Output of a DFT surrogate for materials that may not exist.

When the point defect Gd_Hf in ferroelectric orthorhombic hafnia is calculated with ML-DD-RSH-CAM (remark: further charges may be stable; 4f levels left out), the ε(0/+) − E_v is 1.13 eV.
We ran ML-HSE06 on the point defect Gaᵢ in tetragonal BGaAs₂ (#115) (remark: further charges may be stable) and found that its ε(0/+) − E_v is 1.20 eV.
When interstitial In in In2AlAs3 (I-4m2) is calculated with ML-HSE06 (remark: further charges may be stable), the ε(0/+) − E_v is 1.14 eV.
We ran ML-DD-RSH-CAM on the point defect Cu_Li in orthorhombic Li₃BS₃ (lithium orthothioborate) (#62) (remark: further charges may be stable) and found that its ε(0/+) − E_v is 1.78 eV.
When the point defect Gd_Cd in tetragonal Cd₄BeS₅ (#82) is calculated with ML-DD-RSH-CAM (remark: further charges may be stable; 4f levels left out), the ε(0/+) − E_v is 3.12 eV.
When the point defect Mn_S in orthorhombic MgMnS₂ (#60) is calculated with ML-HSE06 (remark: further charges may be stable), the ε(0/+) − E_v is 2.03 eV.
We ran ML-r2SCAN+rVV10 with HSE06 band edges on the point defect In_Cd in cubic MgCd₃S₄ (#215) (remark: further charges may be stable) and found that its ε(0/+) − E_v is 2.66 eV.
We ran ML-HSE06 on the point defect Ti_O in cubic SrY₂O₄ (strontium yttrium oxide) (#227) (remark: further charges may be stable) and found that its ε(0/+) − E_v is 3.91 eV.
When the point defect Sc_Hf in orthorhombic MgHf₂O₅ (#63) is calculated with ML-HSE06 (remark: further charges may be stable), the ε(0/+) − E_v is 0.59 eV.
When the point defect Cl_O in orthorhombic MgTi₂O₅ (magnesium dititanate) (#63) is calculated with ML-r2SCAN with HSE06 band edges (remark: further charges may be stable), the ε(0/+) − E_v is 4.01 eV.
We ran ML-HSE06 on the point defect Sn_In in tetragonal AgCd₂InSe₄ (#121) (remark: further charges may be stable) and found that its ε(0/+) − E_v is 1.21 eV.
We ran ML-r2SCAN+rVV10 with HSE06 band edges on Zn on Na's site in NaLiZnS2 (P3m1) (remark: further charges may be stable) and found that its ε(0/+) − E_v is 2.82 eV.
We ran ML-r2SCAN with HSE06 band edges on the point defect Ta_Ti in monoclinic TiO₂ (titanium dioxide) (#14) (remark: further charges may be stable) and found that its ε(0/+) − E_v is 3.40 eV.
When the point defect Seᵢ in cubic Zn₄P₆N₁₂Se (#217) is calculated with ML-r2SCAN with HSE06 band edges (remark: further charges may be stable), the ε(0/+) − E_v is 1.57 eV.
When the point defect Va_S in trigonal Y₂O₂S (yttrium oxysulphide) (#164) is calculated with ML-DD-RSH-CAM (remark: further charges may be stable), the ε(0/+) − E_v is 3.50 eV.
We ran ML-HSE06 on the point defect Sc_Ca in monoclinic Ca₂(HPO₃)₃·H₂O (#14) (remark: further charges may be stable) and found that its ε(0/+) − E_v is 6.01 eV.